Surrogate-model predictions

ML-predicted r2SCAN+rVV10 gives cubic ZrMo2 (111)/monoclinic Ta2Te3 (20-1) a work of separation of 1.79 J/m².